Values estimated by a neural network for materials that may not exist:

According to an ML model of a learned potential, glassy Ga13Sb26Se61 has a mass density (ρ) of 5.1 g/cm³.
According to ML-r2SCAN with HSE06's shift, amorphous Ga83Ni17 oxide (remark: a learned potential made the glass; this method failed a lab check) has a predicted Eg (Tauc) of 3.3 eV.
According to ML-r2SCAN, without spin-orbit coupling, over all directions, K2Hf6Ti3O20 [C2/c] has an average electron effective mass of 16 mₑ.
According to ML-DFT-HSE06, AuInSnTe4 [I-4, tetragonal] has a predicted band gap of 0.9 eV.